Approximate values from a learned model for possibly hypothetical materials (not calculations):

Q: What does ML-r²SCAN+U give for rhombohedral Ni2YbAsO6 [R3]?
A: The in-plane (ab) electron effective mass is 32 mₑ.

Task: estimate the ML-r²SCAN+rVV10 result for Rb2MgCl4 [I4/mmm].
Answer: in-plane (ab) electron effective mass 0.42 mₑ

Q: What does ML-r²SCAN+rVV10 give for tetragonal RaIn2Se4 [I422]?
A: The in-plane (ab) electron effective mass is 0.32 mₑ.

Task: estimate the ML-r²SCAN+rVV10 result for tetragonal Sr2YbNCl3 [P4/mmm].
Answer: in-plane (ab) electron effective mass 0.58 mₑ

Task: estimate the ML-r²SCAN+rVV10 result for CsIn2PCl6 [R3].
Answer: in-plane (ab) electron effective mass 2.45 mₑ

Task: estimate the ML-r²SCAN result for MgWN2 [P63/mmc].
Answer: in-plane (ab) electron effective mass 0.61 mₑ

Q: What does ML-r²SCAN give for Ac2TeO6 [P42/mnm]?
A: The in-plane (ab) electron effective mass is 0.51 mₑ.

Q: What does ML-r²SCAN+U give for Tl2HgF6 [P42/mnm]?
A: The in-plane (ab) electron effective mass is 0.83 mₑ.

Task: estimate the ML-r²SCAN result for tetragonal MgZrV2SO11 [I-4m2].
Answer: in-plane (ab) electron effective mass 1.38 mₑ

Task: estimate the ML-r²SCAN+rVV10 result for rhombohedral Mg3PbBr8 [R-3m].
Answer: in-plane (ab) electron effective mass 0.51 mₑ

Q: What does ML-r²SCAN+rVV10 give for rhombohedral UOCl [R-3m]?
A: The in-plane (ab) electron effective mass is 1.49 mₑ.

Q: What does ML-r²SCAN give for Sr3HgPdO6 [R-3c]?
A: The in-plane (ab) electron effective mass is 4.3 mₑ.

Q: What does ML-r²SCAN give for PbTa(PO4)3 [R3c]?
A: The in-plane (ab) electron effective mass is 1.03 mₑ.

Q: What does ML-r²SCAN give for trigonal GdF3 [P-3c1]?
A: The in-plane (ab) electron effective mass is 47 mₑ.

Task: estimate the ML-r²SCAN+rVV10 result for tetragonal K2BaNp2Ni3S13 [I4/mmm].
Answer: in-plane (ab) electron effective mass 4.2 mₑ

Q: What does ML-r²SCAN+rVV10 give for CsInPo2 [I4/mcm]?
A: The in-plane (ab) electron effective mass is 0.281 mₑ.

Q: What does ML-r²SCAN+U give for rhombohedral Ba2CaZn3F12 [R-3m]?
A: The in-plane (ab) electron effective mass is 0.54 mₑ.

Q: What does ML-r²SCAN+U+rVV10 give for trigonal RbHfVBr6 [P312]?
A: The in-plane (ab) electron effective mass is 8.4 mₑ.

Q: What does ML-r²SCAN+U give for rhombohedral CdCrTi(AsO4)3 [R3c]?
A: The in-plane (ab) electron effective mass is 8.3 mₑ.

Q: What does ML-r²SCAN give for CaMg2(WO4)3 [P-6m2]?
A: The in-plane (ab) electron effective mass is 2.59 mₑ.

Task: estimate the ML-r²SCAN result for tetragonal Y2Cu2O2TeSe [P4mm].
Answer: in-plane (ab) electron effective mass 0.37 mₑ

Q: What does ML-r²SCAN+U give for hexagonal YbZnS2 [P63/mmc]?
A: The in-plane (ab) electron effective mass is 0.39 mₑ.

Task: estimate the ML-r²SCAN+rVV10 result for Ag2BeSiTe4 [I-42m].
Answer: in-plane (ab) electron effective mass 0.276 mₑ

Task: estimate the ML-r²SCAN result for tetragonal TlHgCu2F8 [I422].
Answer: in-plane (ab) electron effective mass 5.3 mₑ

Task: estimate the ML-r²SCAN+rVV10 result for trigonal C6H16BrN [P31c].
Answer: in-plane (ab) electron effective mass 0.79 mₑ

Q: What does ML-r²SCAN give for NaCr2BiO8 [I-4m2]?
A: The in-plane (ab) electron effective mass is 1.97 mₑ.

Task: estimate the ML-r²SCAN+rVV10 result for trigonal Na2Sn(OH)6 [P-3].
Answer: in-plane (ab) electron effective mass 0.44 mₑ

Q: What does ML-r²SCAN+rVV10 give for tetragonal Sr5Sb2OTe [P4/mmm]?
A: The in-plane (ab) electron effective mass is 0.240 mₑ.

Task: estimate the ML-r²SCAN result for trigonal Sr3V8Sb2Ir3O32 [P-3].
Answer: in-plane (ab) electron effective mass 10.9 mₑ

Q: What does ML-r²SCAN+U give for tetragonal Mg2PaUO8 [I-4m2]?
A: The in-plane (ab) electron effective mass is 20.7 mₑ.

Q: What does ML-r²SCAN+rVV10 give for tetragonal K4CeLa3S8 [I-4m2]?
A: The in-plane (ab) electron effective mass is 3.7 mₑ.

Q: What does ML-r²SCAN+rVV10 give for HgAs2 [I4122]?
A: The in-plane (ab) electron effective mass is 0.222 mₑ.